Surrogate-model predictions

wurtzite aluminum nitride (P6<sub>3</sub>mc, no. 186), defect pair of W substituting for Al and Ti substituting for Al; ML-HSE06; pair binding energy ((Ti<sub>Al</sub>–W<sub>Al</sub>)[2+] formed from Ti<sub>Al</sub>[+] + W<sub>Al</sub>[+], positive means attraction): -0.36 eV
carbon (Fd-3m, no. 227), defect pair of a substitutional Se atom and a substitutional P atom; estimated HSE06; pair binding energy ((P<sub>C</sub>–Se<sub>C</sub>)[0] formed from P<sub>C</sub>[0] + Se<sub>C</sub>[0], positive means attraction): 0.8 eV
HfZrO4 (Pc), interstitial Fe next to interstitial O, an ordered alloy; estimated HSE06; pair binding energy (Fermi level in the middle of the gap, positive means attraction): 0.94 eV
alpha-alumina (R-3c, no. 167), defect pair of an interstitial Be atom and N substituting for O; ML-estimated HSE06; pair binding energy (Fermi level at the valence band maximum, positive means attraction): -1.95 eV
monoclinic ZrO2 (P21/c), Ag on Zr's site next to Hf on Zr's site; surrogate HSE06; pair binding energy ((Ag<sub>Zr</sub>–Hf<sub>Zr</sub>)[-] formed from Ag<sub>Zr</sub>[-] + Hf<sub>Zr</sub>[0], positive means attraction): 0.04 eV
monoclinic gallium oxide, defect pair of an interstitial N atom and an interstitial F atom; estimated HSE06; pair binding energy (Fermi level at the host's own trapped hole's level, positive means attraction): 0.34 eV
hafnium silicate (I4<sub>1</sub>/amd, no. 141), defect pair of Se substituting for O and C substituting for O; surrogate HSE06; pair binding energy ((C<sub>O</sub>–Se<sub>O</sub>)[4+] formed from C<sub>O</sub>[4+] + Se<sub>O</sub>[0], positive means attraction): 1.81 eV
cubic indium oxide, defect pair of a vacancy on the In sublattice and Hf substituting for In; estimated HSE06; pair binding energy (neutral defects, positive means attraction): 1.26 eV